At the ML-r²SCAN level, La8In14Ir3 [P-3m1] shows an elastic constant (C44) of 36.7 GPa.
At the ML-r2SCAN shifted to the HSE06 gap level, Ba3O4 [Pbam] shows a refractive index at 589 nm (along c) of 1.97.